Machine-learning estimates, not calculations

With ML-predicted HSE06, we obtain for the F_N substitutional defect paired with the Ta-on-B substitution at nearest-neighbour distance in c-BN a complex binding energy with E_F at the conduction band's bottom of 4.08 eV. With surrogate HSE06, we obtain for a complex of arsenic in place of one oxygen atom and a Re_Zr substitution in baddeleyite (ZrO2) an energy lowering upon pairing, As_O(-1) + Re_Zr(+2) → As_O–Re_Zr(+1) of 1.48 eV.